Surrogate-model predictions

With estimated HSE06 hybrid DFT, we obtain for P_Hf–N_O in HfO₄Zr (Pc) (chemically ordered alloy) (remark: shallow levels aren't counted) a (0/2−) thermodynamic transition level above the valence band edge of 4.59 eV. With ML-predicted HSE06 hybrid DFT, we obtain for Kᵢ–Ba_Sn in rutile O₂Sn (P4₂/mnm) (remark: shallow levels aren't counted) a (+/0) thermodynamic transition level above the valence band edge of 0.77 eV.